| formula | method | remark | valence offset (film less substrate) [eV] |
|---|---|---|---|
| RbBr(110)/cubic CdS(110) heterointerface | ML-r²SCAN+rVV10 with HSE06 band edges | - | -1.27 |
| R-3m Ba3Nb2O8(01-12) on Fd-3m ZnAl2O4(111) | ML-r²SCAN+rVV10 with HSE06 band edges | - | -0.69 |
| Sr3P4(110)/SnO2(100) heterointerface | ML-r²SCAN+rVV10 with HSE06 band edges | - | 3.15 |
| SnO(001)/InP(110) heterointerface | ML-r²SCAN+rVV10 with HSE06 band edges | - | 0.62 |
| ZnSe(110)/YOF(0001) heterointerface | ML-r²SCAN+rVV10 with HSE06 band edges | - | 2.21 |
| KI(100)/InNbO4(11-1) heterointerface, fit 2 | ML-r²SCAN+rVV10 with HSE06 band edges | - | 1.38 |
| PrOI(001)/RbLaO2(10-14) heterointerface | ML-r²SCAN+rVV10 with HSE06 band edges | 4f levels left out | -2.07 |
| CuBSe2(110)/Ca4Al6O13(100) heterointerface | ML-r²SCAN+rVV10 with HSE06 band edges | - | 1.82 |
| Cm InGa3N4(010) [wurtzite (11-20)] on I4/mmm Cs2HgO2(001), fit 2 | ML-r²SCAN+rVV10 with HSE06 band edges | - | 0.45 |
| Lu2SiO5(20-1)/InAs(100) heterointerface | ML-r²SCAN+rVV10 with HSE06 band edges | - | -3.57 |
| RuGe(110)/CaNb2O4(100) heterointerface | ML-r²SCAN+rVV10 with HSE06 band edges | - | 0.23 |
| Mg3P2O8(011)/BeSiN2(100) heterointerface | ML-r²SCAN+rVV10 with HSE06 band edges | - | -1.60 |
| cubic GaN(110)/PtS(110) heterointerface | ML-r²SCAN+rVV10 with HSE06 band edges | - | -1.04 |
| Ag2BaS2(10-11)/AgGaSe2(101) heterointerface | ML-r²SCAN+rVV10 with HSE06 band edges | - | 0.05 |
| NaBiO3(0001)/CaSb2O6(10-12) heterointerface | ML-r²SCAN+rVV10 with HSE06 band edges | - | 0.52 |
| GdNbO4(010)/KCuO2(110) heterointerface | ML-r²SCAN+rVV10 with HSE06 band edges | 4f levels left out | -1.03 |
| SrCaSi(001)/Mg3Sb2(0001) heterointerface, fit 2 | ML-r²SCAN+rVV10 with HSE06 band edges | - | 0.30 |
| AlAs(110)/KLaO2(0001) heterointerface, fit 4 | ML-r²SCAN+rVV10 with HSE06 band edges | - | -0.90 |
| KLaS2(10-11)/Bi2GeO5(100) heterointerface | ML-r²SCAN+rVV10 with HSE06 band edges | - | 1.30 |
| P-421m BaSe3(100) on R-3 ZnGeO3(0001), fit 2 | ML-r²SCAN+rVV10 with HSE06 band edges | - | 1.68 |
| P42/mnm GeO2(100) on C2/c Bi2Ti4O11(100) | ML-r²SCAN+rVV10 with HSE06 band edges | - | -1.95 |
| SnO2(100)/Rb2S(110) heterointerface | ML-r²SCAN+rVV10 with HSE06 band edges | - | -1.88 |
| Th3P4(110)/Rb2S5(001) heterointerface | ML-r²SCAN+rVV10 with HSE06 band edges | - | 0.84 |
| RbNdSe2(10-14)/monoclinic Ga2O3(100) heterointerface | ML-r²SCAN+rVV10 with HSE06 band edges | 4f levels left out | 2.70 |
| SrSnO3(010)/BaMg2P2(10-11) heterointerface | ML-r²SCAN+rVV10 with HSE06 band edges | - | -2.72 |
| CsPbCl3(100)/CaSc2O4(100) heterointerface | ML-r²SCAN+rVV10 with HSE06 band edges | - | 1.91 |
| Si3Ge(210) [diamond structure (310)]/CdCN2(01-12) heterointerface | ML-r²SCAN+rVV10 with HSE06 band edges | - | 1.71 |
| VFeSb(110)/Ca3BiN(110) heterointerface | ML-r²SCAN+rVV10 with HSE06 band edges | - | -0.64 |
| Fm-3m Xe(110) on Ia-3 Sc2O3(100) | ML-r²SCAN+rVV10 with HSE06 band edges | - | -1.42 |
| R3m BaTiO3(11-20) on I-4 ZnAl2Se4(100) | ML-r²SCAN+rVV10 with HSE06 band edges | - | -0.65 |
| I-42m Ag2ZnSnS4(001) on Pnna SnWO4(010), fit 2 | ML-r²SCAN+rVV10 with HSE06 band edges | - | 0.29 |
| SnO2(110)/Mg3P2(110) heterointerface | ML-r²SCAN+rVV10 with HSE06 band edges | - | -2.38 |